ordered Cs0.5Li0.5NH2 (space group Pnma) by ML-r2SCAN+rVV10 and r2SCAN => frequency of the highest polar LO mode 3405 1/cm
Hf1 In2 Nd1 Ni2 Sc1 (space group Cm) by ML-r2SCAN meta-GGA => cohesive energy 4.6 eV atom⁻¹